# ML estimates

ML-r2SCAN+U predicts that Cr1 F6 O3 Tc1 Y2 (P-1) has a distance to the next conduction band of its spin of 0.31 eV.
ML-DFT-r2SCAN gives Mo3 Na1 O10 Rb1 (Pnma) a distance to the next conduction band of its spin of 0.00 eV.
ML-r2SCAN+U predicts that MgFe2O(BO3)2 (R32) has a distance to the next conduction band of its spin of 0.01 eV.
ML-r2SCAN+U predicts that F4 Fe1 Li2 (P42/mnm) has a distance to the next conduction band of its spin of 0.03 eV.
ML-r2SCAN+U predicts that Mn1 O6 V2 (P42/mnm) has a distance to the next conduction band of its spin of 0.03 eV.
ML-r2SCAN+rVV10 gives C5H3CuAs5O2 (C2/c) a distance to the next conduction band of its spin of 0.01 eV.
ML-r2SCAN+rVV10 predicts that K2 Np1 Sc1 Te4 (P2/m) has a distance to the next conduction band of its spin of 0.03 eV.
ML-r2SCAN+U predicts that Bi5 Ni1 O24 P6 (P1) has a distance to the next conduction band of its spin of 2.28 eV.
ML-r2SCAN+U predicts that Cr6 O16 Ru1 (P2/m) has a distance to the next conduction band of its spin of 0.03 eV.
ML-DFT-r2SCAN predicts that Ge3 Mn1 Se4 (I-42m) has a distance to the next conduction band of its spin of 0.17 eV.
ML-DFT-r2SCAN gives Cu1 Hg5 O6 (C2/m) a distance to the next conduction band of its spin of 0.54 eV.
ML-r2SCAN+U predicts that Bi3 Co3 Ga2 O18 Sb3 (P-1) has a distance to the next conduction band of its spin of 0.32 eV.